{"formula": "Sb5Se2S6", "sg": "C2/m, No. 12", "xc": "ML-r²SCAN", "elastic constant C44 [GPa]": 12.9}
{"formula": "CaH2S2O6", "sg": "P-1, No. 2", "xc": "ML-r²SCAN+rVV10", "elastic constant C44 [GPa]": 15.3}
{"formula": "barium zirconium antimonide (BaZr2Sb)", "sg": "Pmmm, No. 47", "xc": "ML-r²SCAN", "elastic constant C44 [GPa]": 27.6}
{"formula": "vanadium cobalt hydride (V2CoH6)", "sg": "Immm, No. 71", "xc": "ML-r²SCAN", "elastic constant C44 [GPa]": 68.1}
{"formula": "V2TeSe6", "sg": "C2/m, No. 12", "xc": "ML-r²SCAN+rVV10", "elastic constant C44 [GPa]": 24.1}
{"formula": "silver beryllium indium selenide (AgBe2InSe4)", "sg": "I-42m, No. 121", "xc": "ML-r²SCAN+rVV10 and r²SCAN", "elastic constant C44 [GPa]": 33.9}
{"formula": "intermetallic TiMoAuAl", "sg": "Pmmm, No. 47", "xc": "ML-r²SCAN", "elastic constant C44 [GPa]": 89.5}
{"formula": "barium rhodium germanide (BaRhGe2)", "sg": "Cmcm, No. 63", "xc": "ML-r²SCAN", "elastic constant C44 [GPa]": 31.4}
{"formula": "intermetallic YPt4Au", "sg": "F-43m, No. 216", "xc": "ML-r²SCAN", "elastic constant C44 [GPa]": 85.5}
{"formula": "lanthanum iron nitride (LaFeN2)", "sg": "P3_121, No. 152", "xc": "ML-r²SCAN", "elastic constant C44 [GPa]": 69.9}
{"formula": "intermetallic Y2HfCo2", "sg": "Immm, No. 71", "xc": "ML-r²SCAN", "elastic constant C44 [GPa]": 24.7}
{"formula": "YTc2GaC", "sg": "Cmcm", "xc": "ML-r²SCAN", "elastic constant C44 [GPa]": 53.9}
{"formula": "trisodium phosphate", "sg": "P2_13, No. 198", "xc": "ML-r²SCAN", "elastic constant C44 [GPa]": 26.3}
{"formula": "intermetallic Pr5FeIr3", "sg": "P-3m1, No. 164", "xc": "ML-r²SCAN", "elastic constant C44 [GPa]": 24.3}
{"formula": "CaLaSbVO6", "sg": "Pc, No. 7", "xc": "ML-r²SCAN+U", "elastic constant C44 [GPa]": 82.8}
{"formula": "Zn3Ag3Al2", "sg": "P63/mcm", "xc": "ML-r²SCAN", "elastic constant C44 [GPa]": 29.2}
{"formula": "gadolinium zinc silicide (GdZnSi3)", "sg": "I4mm, No. 107", "xc": "ML-r²SCAN", "elastic constant C44 [GPa]": 44.9}
{"formula": "intermetallic ScHfCr4", "sg": "F222, No. 22", "xc": "ML-r²SCAN", "elastic constant C44 [GPa]": 39.8}
{"formula": "manganese cobalt oxide (MnCo2O5)", "sg": "C2/c, No. 15", "xc": "ML-r²SCAN+U", "elastic constant C44 [GPa]": 145.6}
{"formula": "intermetallic Y2NiAl3", "sg": "Cm, No. 8", "xc": "ML-r²SCAN", "elastic constant C44 [GPa]": 62.6}
{"formula": "intermetallic VTl2", "sg": "I4/mcm, No. 140", "xc": "ML-r²SCAN", "elastic constant C44 [GPa]": 22.8}
{"formula": "strontium palladium arsenide (SrPdAs2)", "sg": "Cmcm, No. 63", "xc": "ML-r²SCAN", "elastic constant C44 [GPa]": 28.0}
{"formula": "intermetallic Mg5Pd6Pt", "sg": "Immm, No. 71", "xc": "ML-r²SCAN", "elastic constant C44 [GPa]": 66.1}
{"formula": "MgLi2SiTeS3", "sg": "Cm, No. 8", "xc": "ML-r²SCAN+rVV10", "elastic constant C44 [GPa]": 23.0}